| formula | space group | functional | elastic anisotropy index Aᵁ |
|---|---|---|---|
| Au3InBi8 | R-3, no. 148 | ML-r2SCAN+rVV10 | 1.64 |
| Ca2Sn3O8 | C2/m, no. 12 | ML-r2SCAN+U | 1.21 |
| Ta2CrNiB2 | Fmm2, no. 42 | ML-r2SCAN meta-GGA | 0.106 |
| VCuRhBi | Pmmm | ML-r2SCAN meta-GGA | 1.52 |
| ZnSnTe2 | R-3m, no. 166 | ML-r2SCAN+rVV10 | 1.48 |
| Sc3Ni2Ga | P4/mmm, no. 123 | ML-r2SCAN meta-GGA | 0.185 |
| Re3Sn2Mo9 | I4/m, no. 87 | ML-r2SCAN meta-GGA | 0.147 |
| Cr6Rh5Pt | Immm, no. 71 | ML-r2SCAN meta-GGA | 0.94 |
| RePd2 | Immm | ML-r2SCAN meta-GGA | 0.91 |
| Sc5Mn4Cu2Au11 | I4/mmm, no. 139 | ML-r2SCAN meta-GGA | 1.88 |
| NiPd3Be4 | P-1, no. 2 | ML-r2SCAN meta-GGA | 1.26 |
| CrCu9Mo2O18 | P21/c, no. 14 | ML-r2SCAN meta-GGA | 0.77 |